Wherever a method is named below, the value is a machine-learned estimate of what it would give, not a calculation or measurement. Some random noise has been added.

Surrogate HSE | the (W_Ge + W_Ge) complex in zincblende SiGe (ordered alloy phase) | pairing energy for neutral pair from neutral constituents (energy cost of separating the pair) | 1.03 eV
The surrogate HSE data give the association energy (positive if bound) for neutral pair from neutral constituents for Li on In's site next to interstitial Li in InGaZnO4 (P2/m, an ordered alloy) as about 4.1 eV.
Q: What is the surrogate HSE association energy (energy cost of separating the pair) for neutral pair from neutral constituents for an interstitial manganese atom paired with the oxygen vacancy in antiferrodistortive strontium titanium trioxide? A: 1.6 eV.
For P substituting for Se and an added N atom on top of the layer in adjacent positions in the 1L tungsten diselenide lattice, the surrogate HSE pair binding strength (energy by which the neutral pair lies below its separate neutral constituents) is 1.2 eV.
Estimated bulk-to-interface segregation energy for the Ta2Ni/germanium(001) heterointerface hosting the Ru_i defect (remark: an idealized interface) (surrogate r²SCAN): -3.4 eV.
Question: For tin(100) in contact with B-terminated scandium diboride (11-21) across an interface containing 3.8e14 atoms/cm² of S (remark: this method has passed no lab check, and failed one on pairs that react), what is the work of separation in surrogate r²SCAN+rVV10? Answer: 1.3 J/m2.
